ML estimates (not simulated directly).

compound; symmetry; system; functional; remark; result
LaCrSeO6; P-31c; 300 K; ML-r2SCAN+U; -; κ_lat without phonon-isotope scattering 7.5 W/mK
O-terminated diamond(111)/ScNiSi interface; -; -; ML-r2SCAN with HSE06 band edges; this method failed a lab check; φBn 4.14 eV
Sr3Al6Te8Se4; Cc; -; ML-r2SCAN and r2SCAN+rVV10; -; clamped-ion dielectric permittivity ε(∞) 5.92
single-layer Sb2Te3 supported on Zn(0001); -; -; ML-r2SCAN+rVV10; -; work of adhesion W_adh for rigid separation 0.49 J/m²
amorphous Ge–As–Sb–Se (6 at.% Ge, 26 at.% As, 11 at.% Sb and 57 at.% Se); -; -; an ML model of a learned potential; -; density 4.44 g cm⁻³
strontium phosphide (Sr3P2); P-3m1; (0001) facet; ML-r²SCAN; -; ionization energy 2.57 eV
rhombohedral NaErS2(0001) with a tetragonal LaOF(100) overlayer; -; -; ML-r2SCAN+rVV10 with HSE06 band edges; 4f levels left out; band offset VBM(LaOF) − VBM(NaErS2) -1.24 eV
Sr3Y4O9; P-3; -; ML-r²SCAN; without LO-TO splitting; maximum zone-center phonon frequency (no LO-TO splitting) 622 cm-1
Li4Sn2H; Cmmm; -; ML-r²SCAN; -; bulk modulus B0 34.5 GPa
RbKHfS3; C2/c; -; ML-r2SCAN+rVV10; -; effective mass of electrons 1.26 m_e
amorphous AlHfSiON (16.7 at.% Al, 11.1 at.% Hf, 9.3 at.% Si, 57.3 at.% O and 5.7 at.% N); -; -; ML-r2SCAN+rVV10; a learned potential made the glass; density 5.16 g cm⁻³
amorphous Al44Pb41Ti15 oxide; -; -; ML-r2SCAN+rVV10; a learned potential made the glass; density 5.83 g cm⁻³